Machine-learning estimates, not calculations

crystal, functional, remark, interfacial work of separation [J/m²]
R-3m Sr3P2O8(0001) on P-3m1 PtS2(0001), ML-predicted r²SCAN+rVV10, -, 0.31
Sc(0001)–Zr-ended ZrB2(0001) interface, ML-predicted r²SCAN+rVV10, "this method has passed no lab check, and failed one on pairs that react", 3.41
hexagonal MnTe(10-12) with a hexagonal CdS(10-10) overlayer, ML-predicted r²SCAN+rVV10, -, 0.67
Sb(0001)–LiCl(001) interface, ML-predicted r²SCAN+rVV10, this method failed a lab check: a work of adhesion's change between two substrates, 0.23
hexagonal ScB2(10-11) with a rock-salt PaN(100) overlayer, ML-predicted r²SCAN+rVV10, -, 1.95
Fd-3m ZrW2(100) on P63/mmc PtSb(10-10), ML-predicted r²SCAN+rVV10, -, 3.54
orthorhombic Co2Si(001) with a tetragonal MoO2(001) overlayer, ML-predicted r²SCAN+rVV10, -, 2.4
P-3m1 CaMg2N2(10-11) on P-6m2 InSe(0001), ML-predicted r²SCAN+rVV10, -, 0.44